Estimates, from a fitted model

# ML-estimated highest optical phonon frequency [cm⁻¹]; ML-estimated polycrystalline Young's modulus [GPa]; ML-estimated room-temperature thermal conductivity [W m⁻¹ K⁻¹]
Fe0.8Al1.2S3 = 479 80 2.59
BaV4Ag2O12 = 967 53 1.15
Sr2MnS6W = 440 61 1.22
CsLi0.045Tl0.855Br3 = 186 16 0.311
NbH2N = 1879 190 24.3
NaK2LuF6 = 508 56 2.11
RuGe0.57Sb2Te0.43 = 259 130 2.42
ordered CeSi1.5Sn3.5Ni2 = 331 120 22.9
BrCrSe [Pmmn] = 289 40 4.21
Hf6Zn2C4Se3N10 = 1598 110 3.64
Mn2Li2O3 = 586 120 4.67
LaPdO2 = 566 130 5.01
YWC2 = 821 300 14.9
Cs2In1.4Tl0.6Cl6 = 290 26 0.51
GaBiGd = 181 77 7.6
TiTe3 = 254 49 6.7